{"formula": "largely disordered Pt3La on amorphous HfO2 with 4.5 O/nm² between them", "xc": "ML-r2SCAN", "remark": "a learned potential made the glass", "unrelaxed W_sep [J/m^2]": 3.32}
{"formula": "a-ZrO2–HfSn interface", "xc": "ML-r2SCAN", "remark": "a learned potential made the glass", "unrelaxed W_sep [J/m^2]": 2.08}
{"formula": "a-ZrO2–crystalline CrMo interface", "xc": "ML-r2SCAN", "remark": "a learned potential made the glass", "unrelaxed W_sep [J/m^2]": 2.95}
{"formula": "largely disordered Y3Rh on amorphous ZrO2 with 2 O/nm² between them", "xc": "ML-r2SCAN", "remark": "a learned potential made the glass", "unrelaxed W_sep [J/m^2]": 4.76}
{"formula": "a-SiO2–largely disordered La3Ir interface", "xc": "ML-r2SCAN", "remark": "a learned potential made the glass", "unrelaxed W_sep [J/m^2]": 3.08}
{"formula": "crystalline MoHfC2 on amorphous ZrO2", "xc": "ML-r2SCAN", "remark": "a learned potential made the glass", "unrelaxed W_sep [J/m^2]": 2.11}
{"formula": "a-ZrO2–TiMo interface", "xc": "ML-r2SCAN", "remark": "a learned potential made the glass", "unrelaxed W_sep [J/m^2]": 3.88}
{"formula": "a-HfSiO4–crystalline MnAgN2 interface", "xc": "ML-r2SCAN", "remark": "a learned potential made the glass", "unrelaxed W_sep [J/m^2]": 1.03}
{"formula": "AlNi on amorphous Al2O3 with 2 O/nm² between them", "xc": "ML-r2SCAN", "remark": "a learned potential made the glass", "unrelaxed W_sep [J/m^2]": 2.40}
{"formula": "a-HfO2–crystalline Ag3Cr interface", "xc": "ML-r2SCAN", "remark": "a learned potential made the glass", "unrelaxed W_sep [J/m^2]": 1.15}
{"formula": "a-Al2O3–largely disordered Zn interface", "xc": "ML-r2SCAN", "remark": "a learned potential made the glass", "unrelaxed W_sep [J/m^2]": 0.77}
{"formula": "a-ZrO2–largely disordered NiTl interface", "xc": "ML-r2SCAN", "remark": "a learned potential made the glass", "unrelaxed W_sep [J/m^2]": 0.49}
{"formula": "a-ZrO2–Lu3Al interface", "xc": "ML-r2SCAN", "remark": "a learned potential made the glass", "unrelaxed W_sep [J/m^2]": 4.62}
{"formula": "a-ZrO2–Ti3Fe interface", "xc": "ML-r2SCAN", "remark": "a learned potential made the glass", "unrelaxed W_sep [J/m^2]": 4.24}
{"formula": "a-HfO2–Cr3Al interface", "xc": "ML-r2SCAN", "remark": "a learned potential made the glass", "unrelaxed W_sep [J/m^2]": 2.40}
{"formula": "a-Al2O3–Al3Tl interface", "xc": "ML-r2SCAN", "remark": "a learned potential made the glass", "unrelaxed W_sep [J/m^2]": 1.15}